orthorhombic HfNiPdSc in Amm2 by ML-r²SCAN => electronic density of states at the Fermi level N(EF) 0.630 per eV per atom
Mg2Ta4C3Ga3 in P4/mmm by ML-r²SCAN => electronic density of states at the Fermi level N(EF) 0.266 per eV per atom
rhombohedral La5Mo3Pt8Si2 in R3 by ML-r²SCAN => electronic density of states at the Fermi level N(EF) 0.517 per eV per atom
monoclinic Ga3Ni2Sc2 in C2/m by ML-r²SCAN => electronic density of states at the Fermi level N(EF) 0.529 per eV per atom
tetragonal Al3NiOs4 in P4/mmm by ML-r²SCAN => electronic density of states at the Fermi level N(EF) 0.691 per eV per atom
Cr10Ir2Pt3C3N2 in P63/mmc by ML-r²SCAN => electronic density of states at the Fermi level N(EF) 0.593 per eV per atom
tetragonal Ag4LaPd2Rh2Y in P4/nmm by ML-r²SCAN => electronic density of states at the Fermi level N(EF) 0.286 per eV per atom
YCoGe2 in Cmcm by ML-r²SCAN => electronic density of states at the Fermi level N(EF) 0.441 per eV per atom
tetragonal Pd3Pt4Sb in I4/mmm by ML-r²SCAN => electronic density of states at the Fermi level N(EF) 1.04 per eV per atom
orthorhombic CdCu5Pt6Zn4 in Pmm2 by ML-r²SCAN => electronic density of states at the Fermi level N(EF) 0.259 per eV per atom
monoclinic Mg4NiZn in C2/m by ML-r²SCAN => electronic density of states at the Fermi level N(EF) 0.316 per eV per atom
orthorhombic Ga5Ir6Mg in Cmmm by ML-r²SCAN => electronic density of states at the Fermi level N(EF) 0.132 per eV per atom
TaNbCu2Ge2AsP in P3m1 by ML-r²SCAN => electronic density of states at the Fermi level N(EF) 0.225 per eV per atom
Mn9Pd23 in P4/mmm by ML-r²SCAN => electronic density of states at the Fermi level N(EF) 0.685 per eV per atom
tetragonal CaGa2Ni3 in P4/mmm by ML-r²SCAN => electronic density of states at the Fermi level N(EF) 0.504 per eV per atom
hexagonal Al3Bi2NiY3 in P-62m by ML-r²SCAN => electronic density of states at the Fermi level N(EF) 0.448 per eV per atom
hexagonal C2Nb3Pt in P63/mmc by ML-r²SCAN => electronic density of states at the Fermi level N(EF) 0.549 per eV per atom
CaAu4Bi in F-43m by ML-r²SCAN => electronic density of states at the Fermi level N(EF) 0.348 per eV per atom
tetragonal Al7PdY2 in P4mm by ML-r²SCAN => electronic density of states at the Fermi level N(EF) 0.236 per eV per atom
tetragonal In2STa7 in I4/mcm by ML-r²SCAN => electronic density of states at the Fermi level N(EF) 0.673 per eV per atom
SrZnGe2Al in Imm2 by ML-r²SCAN => electronic density of states at the Fermi level N(EF) 0.268 per eV per atom
monoclinic Ag8CuSi2 in C2/m by ML-r²SCAN => electronic density of states at the Fermi level N(EF) 0.265 per eV per atom
orthorhombic Fe6Ga20Mg9Mn10 in Amm2 by ML-r²SCAN => electronic density of states at the Fermi level N(EF) 0.349 per eV per atom
tetragonal Al4Ir3La2Ti in P-4m2 by ML-r²SCAN => electronic density of states at the Fermi level N(EF) 0.78 per eV per atom
monoclinic Al9Co3Mg in C2/m by ML-r²SCAN => electronic density of states at the Fermi level N(EF) 0.349 per eV per atom
Sc7MnSi8Ge4Ru20 in P4/mbm by ML-r²SCAN => electronic density of states at the Fermi level N(EF) 0.343 per eV per atom
tetragonal Ga3Pt4TiY2 in P-4m2 by ML-r²SCAN => electronic density of states at the Fermi level N(EF) 0.587 per eV per atom
triclinic Ag2InZn in P1 by ML-r²SCAN => electronic density of states at the Fermi level N(EF) 0.259 per eV per atom
Pd2CrN3 in Cmc21 by ML-r²SCAN => electronic density of states at the Fermi level N(EF) 0.346 per eV per atom
tetragonal Ca2Pd5Sb2Si in P4/mbm by ML-r²SCAN => electronic density of states at the Fermi level N(EF) 0.371 per eV per atom
rhombohedral Al9Fe3Gd in R32 by ML-r²SCAN => electronic density of states at the Fermi level N(EF) 0.364 per eV per atom
Lu4FeReB12 in Pmm2 by ML-r²SCAN => electronic density of states at the Fermi level N(EF) 0.184 per eV per atom